Q: What does ML-r²SCAN give for magnesium vanadium zinc oxide (Mg6V10Zn9O40) (space group C2)?
A: The αV/3 at 300 K is 5.9 ×10⁻⁶ K⁻¹.